Predictions of a model fitted to DFT (not first-principles results)

When Li2AtSe3 in C2/m is calculated with ML-r2SCAN shifted to the HSE06 gap, the index of refraction n for 589 nm light is 3.34.
We ran ML-r2SCAN+rVV10 shifted to the HSE06 gap on C18H10N2ISe in Pmn2_1 and found that its index of refraction n for 589 nm light is 2.22.
When RaSnP2Se8 in P-3 is calculated with ML-r2SCAN+rVV10 shifted to the HSE06 gap, the index of refraction n for 589 nm light is 3.10.
When BaSn7S8 in R3 is calculated with ML-r2SCAN+rVV10 shifted to the HSE06 gap, the index of refraction n for 589 nm light is 3.84.